We used a machine-learned model to estimate what the named method would give for every value below; these are not calculations or measurements. Some random noise has been added.

The ML-estimated r2SCAN prediction for the segregation energy (best interface site versus semiconductor bulk, negative values favour pile-up) of the Cu interstitial at the interface of Si (110) with an overlayer of Sn (white tin) (remark: an idealized interface) is -1.3 eV.
ML-estimated r2SCAN predicts the segregation energy (minimum dopant energy over interface sites minus its energy within the semiconductor) for the amorphous Ta0.6Si0.4O2.3/Si (001) heterointerface hosting B at a site normally held by Si (remark: an idealized interface; a learned potential made the glass) to be -0.6 eV.
ML-estimated r2SCAN+rVV10 interfacial work of separation (both surfaces relaxed, impurity retained by the one that binds it more strongly) for an interface holding a sheet density of 9.0e14 S atoms per cm² between Rh (001) and La2SiO5 (-101) (remark: this method failed a lab check: a work of adhesion's change between two substrates): 0.50 J/m2.
Density functional theory with ML-estimated HSE06 puts the association energy (energy released on pairing) for neutral pair from neutral constituents for P on Al's site next to Se on O's site in α-Al2O3 (R-3c) at about 0.7 eV.
